Task: estimate the ML-r2SCAN result for NbTa2Pd9 (space group I4/mmm, no. 139).
Answer: product of resistivity and mean free path 16.6 ×10⁻¹⁶ Ω m²

Q: What does ML-r2SCAN give for Sr2La3Gd5Rh10 (space group Fm-3m, no. 225)?
A: The product of resistivity and mean free path is 19.9 ×10⁻¹⁶ Ω m².

Q: What does ML-r2SCAN give for Th2Co6P3Pt9 (space group P312, no. 149)?
A: The product of resistivity and mean free path is 27.5 ×10⁻¹⁶ Ω m².

Task: estimate the ML-r2SCAN result for Zr4Al2S (space group C2/m, no. 12).
Answer: product of resistivity and mean free path 17.1 ×10⁻¹⁶ Ω m²

Q: What does ML-r2SCAN give for Ti3VMo2 (space group P4/mmm, no. 123)?
A: The product of resistivity and mean free path is 9.6 ×10⁻¹⁶ Ω m².

Q: What does ML-r2SCAN give for Sr2Zn3Ga2Fe3Ir2 (space group C2/m, no. 12)?
A: The product of resistivity and mean free path is 30.6 ×10⁻¹⁶ Ω m².

Q: What does ML-r2SCAN give for Mg6In6Si3Ge2 (space group I41/amd, no. 141)?
A: The product of resistivity and mean free path is 28.9 ×10⁻¹⁶ Ω m².

Q: What does ML-r2SCAN give for BaIr3Cu2 (space group P6/mmm, no. 191)?
A: The product of resistivity and mean free path is 17.4 ×10⁻¹⁶ Ω m².

Q: What does ML-r2SCAN give for Al3Zn2Ga3Pd2 (space group Cmce, no. 64)?
A: The product of resistivity and mean free path is 16.4 ×10⁻¹⁶ Ω m².

Task: estimate the ML-r²SCAN+rVV10 result for La6IrP2S3 (space group C2/m, no. 12).
Answer: product of resistivity and mean free path 35.3 ×10⁻¹⁶ Ω m²

Q: What does ML-r2SCAN give for Mg2Zn4Rh2B (space group I4/mmm, no. 139)?
A: The product of resistivity and mean free path is 13.5 ×10⁻¹⁶ Ω m².

Task: estimate the ML-r2SCAN result for LiTi2S4 (space group Pcca).
Answer: product of resistivity and mean free path 35.4 ×10⁻¹⁶ Ω m²